Estimated by a model fitted to DFT

Nb₃B₄(001) [Immm]/ZrO₂(100) [Pca2₁] interface
functional: surrogate r2SCAN+rVV10
remark: this method failed a lab check: work of separation
interfacial work of separation: 2.5 J/m^2

Au(111) [Fm-3m]/TiIr₃(100) [Pm-3m] interface
functional: surrogate r2SCAN+rVV10
interfacial work of separation: 4.08 J/m^2